These calculated values have been blurred a little, so none is exact.

The complex binding energy (V<sub>Si</sub><sup>1+</sup> + O<sub>i</sub><sup>0</sup> ⇌ (V<sub>Si</sub>-O<sub>i</sub>)<sup>1+</sup>, isolated defects minus complex) obtained with approximate HSE06 hybrid DFT for a nearest-neighbor V<sub>Si</sub>–O<sub>i</sub> pair in Si is 1.30 eV.
For the complex binding energy (Ta<sub>Hf</sub><sup>0</sup> + N<sub>i</sub><sup>3-</sup> ⇌ (Ta<sub>Hf</sub>-N<sub>i</sub>)<sup>3-</sup>, isolated defects minus complex) of a nearest-neighbor Ta<sub>Hf</sub>–N<sub>i</sub> pair in m-HfO<sub>2</sub> (remark: Ta_Hf–N_i can rearrange into a lower defect; N_i(-3) can rearrange into a lower defect; the host may rearrange around N_i(-3); N_i can rearrange into a lower defect), approximate HSE06 hybrid DFT yields about 0.45 eV.
According to approximate PBE0, the complex binding energy (Ga<sub>Mg</sub><sup>1+</sup> + V<sub>Mg</sub><sup>1+</sup> ⇌ (Ga<sub>Mg</sub>-V<sub>Mg</sub>)<sup>2+</sup>, isolated defects minus complex) for Ga on Mg's site next to a vacancy of Mg in MgO (Fm-3m) equals about -0.02 eV.
Question: For a nearest-neighbor Hf<sub>Y</sub>–V<sub>Y</sub> pair in cubic Y<sub>2</sub>O<sub>3</sub>, what is the complex binding energy (n-type limit, E<sub>F</sub> = E<sub>c</sub>, isolated defects minus complex) in approximate HSE06 hybrid DFT? Answer: 0.5 eV.
The complex binding energy (H<sub>i</sub><sup>1-</sup> + H<sub>i</sub><sup>1+</sup> ⇌ (H<sub>i</sub>-H<sub>i</sub>)<sup>0</sup>, isolated defects minus complex) obtained with approximate r2SCAN meta-GGA for a nearest-neighbor H<sub>i</sub>–H<sub>i</sub> pair in Si is 1.72 eV.
For the complex binding energy (P<sub>N</sub><sup>1+</sup> + F<sub>i</sub><sup>1+</sup> + h⁺ ⇌ (P<sub>N</sub>-F<sub>i</sub>)<sup>3+</sup>, isolated defects minus complex) of a nearest-neighbor P<sub>N</sub>–F<sub>i</sub> pair in GaN (remark: F_i can rearrange into a lower defect), approximate HSE06 hybrid DFT yields about 3.38 eV.
What does approximate r2SCAN meta-GGA give for the complex binding energy (B<sub>Si</sub><sup>1-</sup> + P<sub>Si</sub><sup>1-</sup> ⇌ (B<sub>Si</sub>-P<sub>Si</sub>)<sup>2-</sup>, isolated defects minus complex) of B on Si's site next to P on Si's site in HfSiO4 (I41/amd)? -0.39 eV.
We report the approximate r2SCAN meta-GGA complex binding energy (Ti<sub>Mo</sub><sup>1-</sup> + V<sub>S</sub><sup>0</sup> ⇌ (Ti<sub>Mo</sub>-V<sub>S</sub>)<sup>1-</sup>, isolated defects minus complex) for a nearest-neighbor Ti<sub>Mo</sub>–V<sub>S</sub> pair in 2H-MoS<sub>2</sub> as about 0.56 eV.
In the approximate HSE06 hybrid DFT description of a nearest-neighbor B<sub>Si</sub>–V<sub>N</sub> pair in β-Si<sub>3</sub>N<sub>4</sub> (remark: B_Si–v_N(-4) can rearrange into a lower defect; the host may rearrange around B_Si–v_N(-4); B_Si–v_N(-4) may not be converged), the complex binding energy (n-type limit, E<sub>F</sub> = E<sub>c</sub>, isolated defects minus complex) is about -1.58 eV.
Estimated complex binding energy (Li<sub>Zn</sub><sup>1-</sup> + V<sub>Ga</sub><sup>0</sup> ⇌ (Li<sub>Zn</sub>-V<sub>Ga</sub>)<sup>1-</sup>, isolated defects minus complex) for a nearest-neighbor Li<sub>Zn</sub>–V<sub>Ga</sub> pair in InGaZnO<sub>4</sub> (P2/m, ordered alloy) (remark: the host may rearrange around Li_Zn–v_Ga(-1); Li_Zn–v_Ga can rearrange into a lower defect; the host may rearrange around v_Ga(0); v_Ga can rearrange into a lower defect) (approximate r2SCAN meta-GGA): about 0.34 eV.
Going by approximate HSE06 hybrid DFT, the complex binding energy (B<sub>Ga</sub><sup>0</sup> + Mn<sub>Ga</sub><sup>0</sup> ⇌ (B<sub>Ga</sub>-Mn<sub>Ga</sub>)<sup>0</sup>, isolated defects minus complex) for a nearest-neighbor B<sub>Ga</sub>–Mn<sub>Ga</sub> pair in GaN should be about 0.06 eV.
Evaluating the complex binding energy (n-type limit, E<sub>F</sub> = E<sub>c</sub>, isolated defects minus complex) for a nearest-neighbor As<sub>Ge</sub>–F<sub>i</sub> pair in Ge with approximate HSE06 hybrid DFT gives 0.39 eV.
The complex binding energy (Ca<sub>Al</sub><sup>1-</sup> + Zn<sub>Al</sub><sup>1-</sup> ⇌ (Ca<sub>Al</sub>-Zn<sub>Al</sub>)<sup>2-</sup>, isolated defects minus complex) that approximate HSE06 hybrid DFT assigns to a nearest-neighbor Ca<sub>Al</sub>–Zn<sub>Al</sub> pair in sapphire (Al<sub>2</sub>O<sub>3</sub>) is -0.48 eV.
If approximate HSE06 hybrid DFT is used for a nearest-neighbor Ga<sub>Sn</sub>–Sb<sub>Sn</sub> pair in rutile SnO<sub>2</sub>, the resulting complex binding energy (Ga<sub>Sn</sub><sup>1-</sup> + Sb<sub>Sn</sub><sup>1+</sup> ⇌ (Ga<sub>Sn</sub>-Sb<sub>Sn</sub>)<sup>0</sup>, isolated defects minus complex) is 0.3 eV.
The approximate HSE06 hybrid DFT value of the complex binding energy (La<sub>Hf</sub><sup>1-</sup> + V<sub>O</sub><sup>2+</sup> ⇌ (La<sub>Hf</sub>-V<sub>O</sub>)<sup>1+</sup>, isolated defects minus complex) for a nearest-neighbor La<sub>Hf</sub>–V<sub>O</sub> pair in HfSiO<sub>4</sub> (I4<sub>1</sub>/amd) is 1.2 eV.
Estimated complex binding energy (N<sub>Si</sub><sup>0</sup> + V<sub>Si</sub><sup>0</sup> ⇌ (N<sub>Si</sub>-V<sub>Si</sub>)<sup>0</sup>, isolated defects minus complex) for a nearest-neighbor N<sub>Si</sub>–V<sub>Si</sub> pair in Si (approximate r2SCAN meta-GGA): about 2.26 eV.
For a nearest-neighbor B<sub>C</sub>–Sn<sub>C</sub> pair in C (Fd-3m), the approximate HSE06 hybrid DFT complex binding energy (B<sub>C</sub><sup>1-</sup> + Sn<sub>C</sub><sup>0</sup> ⇌ (B<sub>C</sub>-Sn<sub>C</sub>)<sup>1-</sup>, isolated defects minus complex) is -0.88 eV.
Entry for a nearest-neighbor H<sub>i</sub>–H<sub>i</sub> pair in rutile TiO<sub>2</sub> (P4<sub>2</sub>/mnm) (remark: sensitive to the host's soft mode): approximate HSE06 hybrid DFT complex binding energy (E<sub>F</sub> = E<sub>v</sub> + E<sub>g</sub>/2, isolated defects minus complex) = about -0.14 eV.
